Predictions of a model fitted to DFT for real and hypothetical materials (not simulated directly).

La5In2C3 (space group P-3m1) by ML-r²SCAN -> K/G 2.32
Y3NiSe2 (space group #123) by ML-r²SCAN -> interband contribution to ε2 at 3 eV 6.94
Ni2TaAl (space group #123) by ML-r²SCAN -> 44 component of the elastic stiffness tensor in Voigt notation 120.3 GPa
W2Li5Pt (space group #38) by ML-r²SCAN -> reflectivity (550 nm) 55.2 %
W2C(101)–Ti(0001) interface by ML-r²SCAN+rVV10 -> equilibrium interface separation deq 1.40 Å
W4Zr4Fe (space group #69) by ML-r²SCAN -> interband contribution to ε2 at 0.5 eV 96
Sb2Se3 (space group #14), Sn_Sb defect, in the growth environment that most promotes this defect by ML-r²SCAN+rVV10 with HSE06 band edges (remark: further charges may be stable) -> E_f(q = -1, EF = E_VBM) 1.22 eV
Ce2Ga4Mo2As2O15 (space group P-1) by ML-r²SCAN+U -> universal anisotropy 0.74
PuNCl (space group P4/nmm), at 300 K by ML-r²SCAN -> cutoff frequency for 90% of the phonon heat transport 351 cm⁻¹
Zr2RuCo (space group #123) by ML-r²SCAN -> universal anisotropy 0.107
InCu2S2 (space group #139) by ML-r²SCAN -> energy of formation including the spin-orbit interaction -0.30 eV/atom
LaFeF6 (space group R-3m) by ML-r²SCAN + SOC -> coefficient α of the linear-in-k spin splitting in the conduction band 0.0000 eV Å
GaAsP (space group #31) by ML-HSE -> predicted Eg (direct) 1.57 eV
Sr2Au2Bi (space group #65) by ML-r²SCAN+rVV10 -> LSPR quality factor −ε′/ε″ (λ = 633 nm) 0.11
Rb3Y3TiIn2Se11 (space group R3m) by ML-r²SCAN+rVV10 -> energy offset between the first and second valence bands 0.006 eV
CaCr3Cu2O12 (space group #42) by ML-HSE -> predicted Eg (direct) 3.09 eV